Cs3SrAg4O4 [P4mm] was studied in ML-r²SCAN, where its formation energy per atom equals -1.0 eV per atom.